Rough figures, taken from calculations and perturbed at random

{"formula": "monoclinic ZrO2", "sg": "P21/c", "case": "(H_i–V_O) defect complex", "xc": "approximate HSE06", "remark": "the atom fills the vacancy", "E_bind (V_O⁺¹ + H_i⁻¹ → (V_O–H_i)⁰, > 0 is attractive) [eV]": 1.71}